Estimates, from a fitted model

For each compound: ML-estimated volume per atom [Å³]; ML-estimated point of fusion [K]; ML-estimated heat of formation [eV/atom]; ML-estimated Debye temperature θ_D [K]; ML-estimated shear modulus [GPa]
CaHo₂EuO₅ is 14.33 2293 -3.66 386 67
Cr₄BaSi₂Ge₂O₁₃ is 11.97 1675 -2.53 514 66
Er5Al17Fe4Si6 is 16.71 1433 -0.47 457 69
CuVTl₂S₄ is 23.7 961 -0.61 179 12.3
Ti4CdZn3O12 is 10.70 1571 -2.65 516 72
VNa3CuHO5Cl is 13.66 987 -1.86 354 20.7
TlCs₂F₅ is 21.8 855 -2.49 142 8.1
Rb2ReI6 is 40.3 834 -0.83 102 6.1
Cu₃Sc₅ is 19.37 1179 -0.24 297 26.3
Na₅Te₂Cl is 28.5 1145 -1.30 230 12.7
La₃Ge₃I₂ is 29.8 1464 -1.21 209 22.4
NaPt2.85Sn0.15O4 is 11.62 1469 -0.91 332 64
Sc₉BMo₄ is 20.1 1509 -0.20 340 40.2
NbGd₃O₇ is 13.64 2280 -3.59 422 74
Ag₂SrP₄O₁₂ is 13.29 1039 -2.30 360 26.2
Mg(BO₃)₂·2H₂O is 8.54 723 -1.87 541 30.8
PtRb₂Cl₄ is 31.9 777 -1.58 148 7.4
EuKTeSe₄ is 29.6 912 -1.02 162 12.0
AsFH₅NO₄Sn is 10.42 688 -1.17 312 15.2
Ag5.99Pd0.01Ge5 is 18.20 704 0.07 227 24.7
K₄SiTe₄ is 38.7 916 -0.99 143 6.7
CsBaVO3F3 is 17.95 1051 -3.03 232 15.5
H₅Si₂TeN₉ is 12.54 588 -0.15 300 10.7
TbOF is 13.45 2425 -4.21 405 70